Approximate values: calculated results with some random noise added.

Using approximate r²SCAN+rVV10, we find that the work of separation per unit area for P63/mmc Ti2AlN(0001) on P-3m1 HfSe2(0001) (remark: this method failed a lab check: work of separation) is 2.46 J/m^2.
Our approximate r²SCAN+rVV10 estimate of the interface separation energy for LaGaO3(120) with a Pt(111) overlayer (remark: this method failed a lab check: a work of adhesion's change between two substrates) is 0.77 J/m^2.
Estimated work of separation per unit area for a film of tetragonal NbTe4(100) on tetragonal TaTe4(100) (approximate r²SCAN+rVV10): about 0.73 J/m^2.
The entry for Pnma Ir2Si(100) on F-43m SiGe(110) (remark: this method failed a lab check: work of separation) records the approximate r²SCAN+rVV10 work of separation per unit area as about 4.08 J/m^2.
The approximate r²SCAN+rVV10 functional places the work of separation per unit area for a film of tetragonal NbP(001) on cubic Pt(111) at about 5.60 J/m^2.
For Y2Si2O7(110) with an Ag(111) overlayer (remark: this method failed a lab check: a work of adhesion's change between two substrates), the interface separation energy expected from approximate r²SCAN+rVV10 is about 0.97 J/m^2.
Method: approximate r²SCAN+rVV10; property: work of separation per unit area; structure: P213 CoSi(100) on P-62m CaAgAs(10-10) (remark: this method failed a lab check: work of separation); value: about 1.7 J/m^2.
Result for Fd-3m LaRh2(110) on I-43d Th3Sb4(110) (remark: this method failed a lab check: work of separation), approximate r²SCAN+rVV10 level, work of separation per unit area: 3.2 J/m^2.
Based on approximate r²SCAN+rVV10, the work of separation per unit area for Ia-3 Gd2O3(110) on F-43m ZnTe(110) is estimated at about 1.03 J/m^2.
The short answer is that the approximate r²SCAN+rVV10 interface separation energy for MoN(10−10) with a Cu3Au(111) overlayer is about 1.60 J/m^2.
Our approximate r²SCAN+rVV10 estimate of the work of separation per unit area for a film of cubic SiGe(110) on hexagonal MoS2(0001) is 0.23 J/m^2.
Based on approximate r²SCAN+rVV10, the work of separation per unit area for P-42m AgIn5Se8(001) on Fd-3m ZnRh2O4(100) is estimated at 1.97 J/m^2.
Approximate r²SCAN+rVV10 work of separation per unit area for a film of rhombohedral Sb2Te3(0001) on cubic PoO2(111): about 0.68 J/m^2.
As for Pb(001) on B-ended Mo2B(001) (CuAl2 structure), the interface separation energy with approximate r²SCAN+rVV10 comes out at about 2.0 J/m^2.
Within the approximate r²SCAN+rVV10 approximation, the work of separation per unit area for a film of hexagonal Ti(0001) on cubic PrHg(110) takes the value about 2.8 J/m^2.
Using approximate r²SCAN+rVV10, we find that the work of separation per unit area for a film of orthorhombic Y3Ge4(001) on cubic Xe(111) (remark: this method failed a lab check: work of separation) is 0.5 J/m^2.
Based on approximate r²SCAN+rVV10, the work of separation per unit area for a film of orthorhombic Ta5B6(010) on cubic AlAs(110) (remark: this method failed a lab check: work of separation) is estimated at 2.75 J/m^2.
At the approximate r²SCAN+rVV10 level, the work of separation per unit area for a film of hexagonal Ti5Si3(10-10) on monoclinic HfZrO4(001) [ferroelectric hafnia (100)] (remark: this method failed a lab check: work of separation) is 2.7 J/m^2.
